# Output of a DFT surrogate for possibly hypothetical materials (not simulated directly)

## Ca1 Ga3 La2 Mn4 [P-4m2, no. 115]
ML-r2SCAN meta-GGA results
interband contribution to ε2 at 3 eV: 11